Output of a DFT surrogate for known or invented materials:

| crystal | space group | case | method | remark | result |
|---|---|---|---|---|---|
| monoclinic RbFeSiO₄ | Cc | - | ML-r²SCAN+U | - | modulus of rigidity (G) 21.4 GPa |
| CaAc4Mg3Cu4I4O12 | Pnma | - | ML-r²SCAN and HSE06 | - | static dielectric constant 18.5 |
| monoclinic Ba₁₂RhV₅ | C2/m | migration of the Ba interstitial, path: the easiest | ML-r²SCAN+rVV10 on a learned potential's paths | - | migration energy ΔEm 0.31 eV |
| rhombohedral AcAgO₂ | R3̄m | - | ML-DFT (r2SCAN) | - | conduction-band effective mass 0.62 m_e |
| Ca6Pd2N | P21/c | - | ML-DFT (r2SCAN) | - | heat of formation -0.61 eV per atom |
| Hf₂₉.₂Zr₈.₂O₃₇.₅N₂₅ glass | - | - | ML-r²SCAN+rVV10 | a learned potential made the glass | volumetric mass density 9.04 g/cm3 |
| Mg₀.₇Hf₀.₃O₁.₃/molybdenum ditelluride monolayer heterojunction | - | - | ML-r²SCAN with hybrid band edges | a learned potential made the glass; this method failed a lab check | conduction band offset (Mg₀.₇Hf₀.₃O₁.₃ minus MoTe₂) 2.51 eV |
| monoclinic Mn₄Ni₃SnSb₂O₁₄ | C2/c | - | ML-hybrid DFT (HSE06) | - | ε∞ 4.03 |
| triclinic Ca₂MoO₄(TeO₃) | P1 | - | ML-hybrid DFT (HSE06) | - | ε∞ 3.30 |
| tetragonal KRbCu₂O₃ | I4̄ | 300 K | ML-DFT (r2SCAN) | - | lattice thermal conductivity without isotope scattering 2.01 W/mK |
| tetragonal niobium tetratelluride (NbTe₄) | I4̄m2 | - | ML-DFT (r2SCAN) | - | unscreened plasma frequency 2.63 eV |
| K in Ni at 700 K | - | - | ML-DFT (r2SCAN) | - | Gibbs free energy of grain boundary segregation -1.99 eV |
| triclinic PrDy₇TeSe₇S₄ | P1̄ | (100)-oriented surface | ML-r²SCAN+rVV10 | 4f levels left out | valence band maximum below the vacuum level 5.68 eV |
| Zr₁₉.₃Hf₁₃.₆Ba₂.₉O₅₅.₂N₉ glass | - | - | ML-r²SCAN with HSE06's shift | a learned potential made the glass; this method failed a lab check | predicted E_Tauc 3.93 eV |
| cubic Sc₃Mn₄Zn | Im3̄m | - | ML-DFT (r2SCAN) | - | heat of formation -0.07 eV per atom |
| rhombohedral Ac₂SnI₂ | R3̄m | - | ML-r²SCAN+rVV10 | - | mh 1.36 m_e |
| Zr in Ru at 900 K | - | - | ML-DFT (r2SCAN) | - | Gibbs free energy of grain boundary segregation -0.60 eV |
| orthorhombic CaB₁₃N₂ | Imma | B vacancy (V_B) | ML-r²SCAN with HSE06 band edges | further charges may be stable | charge-state transition level (1+/0) referenced to the VBM 0.53 eV |
| amorphous Hf78Pb22 oxide | - | - | ML-DFT (r2SCAN) | a learned potential made the glass | ε(0) 20.4 |
| Ti₂₄.₇Si₁₄.₅O₂₅.₅N₃₅.₃ glass | - | - | ML-r²SCAN+rVV10 | a learned potential made the glass | formation energy -2.08 eV per atom |
| hafnium diselenide monolayer/copper(100) | - | - | ML-r²SCAN+rVV10 with HSE06 band edges | this method failed a lab check | Ec − EF at the interface 0.20 eV |
| cubic strontium selenide (SrSe) | Fm3̄m | H substituting for Se (H_Se), at the defect's most favorable μ limit | ML-r²SCAN+rVV10 with HSE06 band edges | further charges may be stable | defect formation enthalpy with the Fermi energy at midgap 1.21 eV |
| nickel(111)/molybdenum disilicide (101) interface | - | - | ML-r²SCAN+rVV10 | this method failed a lab check | work of separation W_sep 4.33 J/m² |
| orthorhombic NaSrCaF₅ | P2₁2₁2₁ | - | ML-DFT (r2SCAN) | - | mh 16.5 m_e |
| AsSbSe glass (atomic ratio As:Sb:Se = 18:7:75) | - | - | an ML model of a learned potential | - | volumetric mass density 4.40 g/cm3 |
| largely disordered Hf₃Sr/zirconia | - | - | ML-DFT (r2SCAN) | a learned potential made the glass; this method failed a lab check | effective work function of the metal on the dielectric 3.48 eV |
| trigonal BaCaNa₂As₂ | P3̄m1 | 300 K | ML-r²SCAN+rVV10 | - | lattice thermal conductivity without isotope scattering 1.48 W/mK |
| trigonal potassium fluorogermanate (K₂GeF₆) | P3̄m1 | neutral Ge vacancy (V_Ge), Ge-rich limit | ML-DFT (r2SCAN) | - | E_form 13.93 eV |
| monoclinic Zr₉Sn₇W₃Se₈S₁₂ | Cc | 300 K | ML-r²SCAN+rVV10 | - | lattice thermal conductivity without isotope scattering 2.68 W/mK |
| tetragonal Sr₂Na₂SeSF₂ | P4/nmm | - | ML-DD-RSH-CAM with spin-orbit coupling | - | predicted E_gap 4.89 eV |
| Zr₂₅.₈Al₉.₁O₆₅.₂ glass | - | - | ML-r²SCAN+rVV10 | a learned potential made the glass | volumetric mass density 5.03 g/cm3 |
| crystalline Ta₃V/hafnium oxide | - | - | ML-DFT (r2SCAN) | a learned potential made the glass | rigid work of separation 3.44 J/m² |